{"compound": "non-crystalline arsenic-tellurium (29 at.% As and 71 at.% Te)", "method": "an ML model of a learned potential", "density [g/cm³]": 5.6}
{"compound": "GaP/In0.875Ga0.125As0.3125P0.6875 on InP(001)", "method": "ML-HSE06 + SOC", "remark": "this method failed a lab check", "electron barrier from the first layer into the second [eV]": -0.2}